Machine-learning estimates, not calculations

Ti(10-11) (P63/mmc) on a NaHoS2(10-14) (R-3m) substrate by ML-predicted r²SCAN+rVV10 (remark: this method failed a lab check: work of separation) -> work of separation 1.84 J/m²
NbSi2(0001) (P6222) on a CeO2(111) (Fm-3m) substrate by ML-predicted r²SCAN+rVV10 (remark: this method failed a lab check: work of separation) -> work of separation 1.94 J/m²
TiIr3(100) (Pm-3m) on a NiGe(001) (Pnma) substrate by ML-predicted r²SCAN+rVV10 -> work of separation 4.02 J/m²
MoN(11-20) (P63mc) on an Ir(110) (Fm-3m) substrate by ML-predicted r²SCAN+rVV10 -> work of separation 4.33 J/m²
TiAl(101) on an O-terminated PtCoO2(01−11) substrate by ML-predicted r²SCAN+rVV10 (remark: this method has passed no lab check, and failed one on pairs that react) -> work of separation 4.55 J/m²
NbIr(101) (P4/mmm) on a Ti(0001) (P63/mmc) substrate by ML-predicted r²SCAN+rVV10 -> work of separation 4.87 J/m²
ZrTe2(0001) (P-3m1) on a CrB(111) (Cmcm) substrate by ML-predicted r²SCAN+rVV10 -> work of separation 0.76 J/m²
Fm-3m Rh(111) on I-42d CdSiAs2(110) by ML-predicted r²SCAN+rVV10 (remark: this method failed a lab check: work of separation) -> work of separation 2.83 J/m²
Im-3m Nb(110) on Pnnm Zr2Se(100) by ML-predicted r²SCAN+rVV10 -> work of separation 2.87 J/m²
NbPd3(101) (I4/mmm) on a Ni2Si(100) (Pnma) substrate by ML-predicted r²SCAN+rVV10 -> work of separation 4.84 J/m²
Li(111) (Im-3m) on a TaO2(100) (P42/mnm) substrate by ML-predicted r²SCAN+rVV10 -> work of separation 1.41 J/m²
Cr5B3(101) (I4/mcm) on a CaF2(110) (Fm-3m) substrate by ML-predicted r²SCAN+rVV10 (remark: this method failed a lab check: work of separation) -> work of separation 0.9 J/m²